Estimated by a model fitted to DFT

Within ML-estimated HSE06, Ga at a site normally held by B adjacent to one I atom in place of a host N atom in bulk hexagonal BN is found to have a binding energy (positive if they attract) (Ga_B(0) + I_N(+1) → Ga_B–I_N(+1)) of 2.02 eV.
Antimony on the gallium site beside boron on the gallium site in zinc-blende GaAs [F-43m] was studied in ML-estimated HSE06, where its binding energy (Fermi level at mid-gap) equals 0.01 eV.
Within ML-HSE06, vanadium at an interstitial site adjacent to Ni at an interstitial site in baddeleyite-type HfO2 is found to have a binding energy (positive if they attract) (Ni_i(+1) + vanadium_i(+3) → Ni_i–vanadium_i(+4)) of -0.59 eV.
Within surrogate HSE06, the Be_Hf-Sr_Hf complex in HfZrO4 [Pc] (an ordered alloy) is found to have a binding energy (attraction positive) for Be_Hf(-2) + Sr_Hf(-2) → Be_Hf–Sr_Hf(-4) of -0.04 eV.
A complex of Ti substituting for Al and a Li interstitial in α-Al2O3 was studied in ML-HSE06, where its binding energy (positive if they attract) (between neutral defects) equals 2.76 eV.
The As_Zr-Ga_Zr complex in zircon, ZrSiO4 was studied in estimated HSE06, where its binding energy (positive if they attract) (between neutral defects) equals 3.73 eV.
Within estimated HSE06, the first-neighbour pair formed by one Li atom in an interstitial position and the Ni interstitial in bixbyite In2O3 [Ia-3] is found to have a pair binding energy at total charge +1 of 0.16 eV.
The V_Ga-Cu_i pair in β-Ga2O3 was studied in ML-predicted HSE06, where its energy gain upon v_Ga(0) + Cu_i(+2) → v_Ga–Cu_i(+2) equals 2.47 eV.
Within ML-predicted HSE06, Mg on the In site next to S substituting for As in In0.5Ga0.5As, with In and Ga in alternate (001) planes (the real alloy is mostly random) is found to have a neutral complex dissociation energy of 1.18 eV.
Within surrogate HSE06, a complex of S in place of one C atom and Se in place of one C atom in diamond is found to have a binding energy (attraction positive) for S_C(+1) + Se_C(0) → S_C–Se_C(+1) of 1.48 eV.
The Te_O-V_La pair in hexagonal La2O3 was studied in estimated HSE06, where its neutral binding energy equals 5 eV.
Within surrogate HSE06, a nearest-neighbor pair of a Sr_Zr substitution and substitutional Cd on the Zr sublattice in monoclinic ZrO2 [P21/c] is found to have a binding energy (positive if they attract) (between neutral defects) of 1.04 eV.
Within estimated HSE06, the nearest-neighbour configuration of the N_O substitutional defect and substitutional N on the O site in rutile SnO2 is found to have a binding energy (positive if they attract) (N_O(0) + N_O(0) → N_O–N_O(0)) of 0.32 eV.
Within surrogate HSE06, Ni on Ti's site next to Sr on Ti's site in rutile TiO2 is found to have a E_B (neutral) of 0.67 eV.
Interstitial K next to an O interstitial in 4H-SiC was studied in estimated HSE06, where its stabilization energy of the pair in K_i(+1) + O_i(0) → K_i–O_i(+1) equals 0.73 eV.
The 1NN complex of In occupying one Si site with one K atom in an interstitial position in c-Si was studied in estimated HSE06, where its neutral-state association energy equals 1.61 eV.
Within estimated HSE06, O at a S site beside substitutional Ag on the Mo sublattice in 2H-MoS2 [P63/mmc] is found to have a binding energy (positive if they attract) (Ag_Mo(-2) + O_S(0) → Ag_Mo–O_S(-2)) of 0.47 eV.
Within surrogate HSE06, the nearest-neighbour configuration of a vacancy left by a missing S atom and a single F interstitial in zinc-blende ZnS [F-43m] is found to have a pair binding energy for a Fermi level at mid-gap of 1.77 eV.
Fluorine on the oxygen site next to tantalum substituting for silicon in hafnon, HfSiO4 was studied in ML-HSE06, where its energy released by the reaction F_O(-1) + Ta_Si(-3) → F_O–Ta_Si(-4) equals 0.91 eV.
Within ML-estimated HSE06, a single Li interstitial adjacent to K on the Ga sublattice in wurtzite GaN [P63mc] is found to have a binding energy (positive if they attract) (K_Ga(-1) + Li_i(+1) → K_Ga–Li_i(0)) of 0.97 eV.
The C_Si-Ge_Si pair in zinc-blende SiGe (an ordered alloy) was studied in ML-estimated HSE06, where its binding energy (Fermi level at the valence band's top) equals 0.08 eV.
O on N's site next to interstitial Li in wurtzite AlN was studied in ML-estimated HSE06, where its binding energy (positive if they attract) (Fermi level at the valence band's top) equals -0.7 eV.
Within ML-HSE06, Fe on In's site next to In on O's site in InGaZnO4 [P2/m] (an ordered alloy) is found to have a binding energy (positive if they attract) (Fermi level at the conduction band's bottom) of 0.76 eV.
One K atom in an interstitial position immediately neighbouring an interstitial Be atom in α-quartz SiO2 was studied in ML-HSE06, where its energy gain upon Be_i(0) + K_i(+1) → Be_i–K_i(+1) equals 0.91 eV.
The F_P-Zr_Ga complex in zinc-blende GaP [F-43m] was studied in ML-estimated HSE06, where its charge-neutral pair binding energy equals 1.34 eV.
Within estimated HSE06, a single C atom replacing Mg in the first coordination shell of the Br_O substitutional defect in MgO [Fm-3m] is found to have an energy released by the reaction Br_O(+1) + C_Mg(-1) → Br_O–C_Mg(0) of 2.18 eV.
Within estimated HSE06, a pair made of the vanadium interstitial and an oxygen vacancy in ZnO is found to have a binding energy E_b ((V_{O}-vanadiumᵢ)⁺⁵ from V_{O}⁺² + vanadiumᵢ⁺³, positive means attraction) of -2.03 eV.
One Zn atom in place of a host Si atom paired with a single K atom replacing Si at nearest-neighbour distance in beta-Si3N4 was studied in surrogate HSE06, where its binding energy for K_Si(+1) + Zn_Si(-1) → K_Si–Zn_Si(0) equals 1.5 eV.
The Al_Si-S_N pair in orthorhombic Si2N2O was studied in ML-estimated HSE06, where its binding energy (positive if they attract) (Al_Si(-1) + S_N(-1) → Al_Si–S_N(-2)) equals -0.42 eV.
Within ML-HSE06, As at a site normally held by Te in the first coordination shell of K occupying one Cd site in zinc-blende CdTe is found to have a binding energy (positive if they attract) (As_Te(+1) + K_Cd(-1) → As_Te–K_Cd(0)) of 0.86 eV.
A vacant Ca site in the first coordination shell of interstitial N in fluorite CaF2 was studied in ML-predicted HSE06, where its binding energy of the neutral pair equals 6 eV.
Within ML-predicted HSE06, Re on W's site next to Re on W's site in 2H-WSe2 is found to have a binding energy (positive if they attract) (Re_W(0) + Re_W(0) → Re_W–Re_W(0)) of 0.47 eV.